Estimated by a model fitted to DFT

interface between Cr (110) and MoB₂ (101̄4)
functional: ML-predicted r2SCAN+rVV10
remark: this method has passed no lab check, and failed one on pairs that react
work of separation: 4.4 J/m²

Tl₂O (0001) (R3̄m) on top of PbS (100) (Fm3̄m)
functional: ML-predicted r2SCAN+rVV10
work of separation: 0.4 J/m²

HfB₂ (101̄1) (P6/mmm) on top of SrMg₂Sb₂ (101̄1) (P3̄m1)
functional: ML-predicted r2SCAN+rVV10
remark: this method failed a lab check: work of separation
work of separation: 1.6 J/m²

CuSe₂ (001) (Pnnm) on top of Ag₂BaGeS₄ (110) (I4̄2m)
functional: ML-predicted r2SCAN+rVV10
remark: this method failed a lab check: work of separation
work of separation: 0.6 J/m²

Ta₃Al₂C (100) (P4₁32) on top of ZrSiS (001) (P4/nmm)
functional: ML-predicted r2SCAN+rVV10
work of separation: 1.9 J/m²

NdHg (100) (Pm3̄m) on top of CuGaSe₂ (101) (I4̄2d)
functional: ML-predicted r2SCAN+rVV10
remark: this method failed a lab check: work of separation
work of separation: 2.3 J/m²

interface between Ag (111) and NiSi (210)
functional: ML-predicted r2SCAN+rVV10
remark: this method has passed no lab check, and failed one on pairs that react
work of separation: 2.2 J/m²

P63mc MoN(11-20) on Fd-3m Fe3O4(111)
functional: ML-predicted r2SCAN+rVV10
work of separation: 3.7 J/m²

IrO₂ (110) (P4₂/mnm) on top of Cd (101̄0) (P6₃/mmc)
functional: ML-predicted r2SCAN+rVV10
work of separation: 2 J/m²

C2/m CuAl(11-2) on Pm-3n V3Sn(110)
functional: ML-predicted r2SCAN+rVV10
work of separation: 4.4 J/m²

BAs (100) (F4̄3m) on top of RuSb₂ (101) (Pnnm)
functional: ML-predicted r2SCAN+rVV10
work of separation: 1.7 J/m²

YZn (100) (Pm3̄m) on top of Mo₂B (001) (I4/mcm)
functional: ML-predicted r2SCAN+rVV10
work of separation: 3.6 J/m²

Pm-3n Nb3Te(110) on R-3m B6P(10-11)
functional: ML-predicted r2SCAN+rVV10
remark: this method failed a lab check: work of separation
work of separation: 5.7 J/m²

ScPt (111) (Pm3̄m) on top of LaPd₃ (100) (Pm3̄m)
functional: ML-predicted r2SCAN+rVV10
work of separation: 3.4 J/m²

interface between Ba (110) and HfN (001)
functional: ML-predicted r2SCAN+rVV10
remark: this method has passed no lab check, and failed one on pairs that react
work of separation: 1 J/m²

HfTe₃ (001) (P2₁/m) on top of Y₂C₃ (110) (I4̄3d)
functional: ML-predicted r2SCAN+rVV10
work of separation: 1.8 J/m²